Machine-learning estimates, not calculations

hexagonal Pr(0001)/cubic ZrRh3(110) by ML-estimated r2SCAN+rVV10 -> work of separation 3.95 J/m²
orthorhombic HfSi(210)/cubic KBr(100) by ML-estimated r2SCAN+rVV10 (remark: this method failed a lab check: work of separation) -> work of separation 0.4 J/m²
Cmcm Fe3Al2Si4(001) on P63/mmc Mg(10-10) by ML-estimated r2SCAN+rVV10 -> work of separation 2.07 J/m²
hexagonal Cd(0001)/cubic PtAl(100) by ML-estimated r2SCAN+rVV10 -> work of separation 1.73 J/m²
tetragonal TiAl(101)/cubic ZnGa2O4(110) by ML-estimated r2SCAN+rVV10 (remark: this method failed a lab check: work of separation) -> work of separation 2.73 J/m²
orthorhombic ZnGeN2(010)/monoclinic Bi2O3(010) by ML-estimated r2SCAN+rVV10 -> work of separation 1.06 J/m²
Pm-3m HfIr3(100) on R-3 Pd20Te7(01-12) by ML-estimated r2SCAN+rVV10 -> work of separation 4.03 J/m²
Fm-3m TaN(100) on P42/mnm TiO2(110) by ML-estimated r2SCAN+rVV10 (remark: this method failed a lab check: work of separation) -> work of separation 1.92 J/m²
Ir(111) bonded to NaTaO3(001) by ML-estimated r2SCAN+rVV10 (remark: this method failed a lab check: a work of adhesion's change between two substrates) -> work of separation 1.03 J/m²
tetragonal OsAl2(001)/tetragonal Zr3GeO8(001) by ML-estimated r2SCAN+rVV10 -> work of separation 2.27 J/m²
hexagonal Ho(0001)/orthorhombic BaAg2(011) by ML-estimated r2SCAN+rVV10 -> work of separation 1.62 J/m²
Fm-3m La(110) on P-62m TaN(10-11) by ML-estimated r2SCAN+rVV10 -> work of separation 3 J/m²